Machine-learning estimates, not calculations

formula & case & theory & result \\
\hline
monoclinic HfO2 & Se_O-H_i pair & ML-HSE06 & energy released by the reaction Se_O(+6) + H_i(+1) → Se_O–H_i(+7) -1.01 eV \\
wurtzite GaN & one Be atom in place of a host Ga atom and a single K atom replacing Ga on neighbouring sites & surrogate HSE06 & binding energy of the 0 complex 1.58 eV \\
α-Al2O3 & complex of As on the O sublattice and the Ge_Al substitutional defect at nearest-neighbour separation & ML-HSE06 & fixed-charge binding energy for As_O(+1) + Ge_Al(+1) → As_O–Ge_Al(+2) 0.2 eV \\